Calculated results with some random noise added

Calculations on Li on Al's site next to a vacancy of N in wurtzite AlN with approximate HSE06 yield a position of the +1/0 level above the VBM of 2.03 eV.

With approximate HSE06, we obtain for N on O's site next to Ta on Hf's site in HfO2 (Pca21) (remark: some electrons of N_O–Ta_Hf(-5) may be the host's own; N_O–Ta_Hf(-5) may not be converged; some electrons of N_O–Ta_Hf(-6) may be the host's own; N_O–Ta_Hf(-6) may not be converged) a -5/-6 thermodynamic level (from VBM) of 5.75 eV.

With approximate HSE06, we obtain for Cl replacing an O atom paired with substitutional Sr on the Zr sublattice in monoclinic ZrO2 a transition level above valence band (-1/-2) of 5.31 eV.

With approximate hybrid DFT (HSE06), we obtain for vanadium replacing silicon paired with boron replacing carbon in 4H-carborundum (P6$_{3}$mc) a transition level above valence band (-1/-2) of 2.7 eV.

With approximate HSE06, we obtain for the Sc-on-Hf substitution next to Y substituting for Hf in HfZrO4 (Pc) (an ordered alloy) a position of the 0/-2 level above the VBM of 0.5 eV.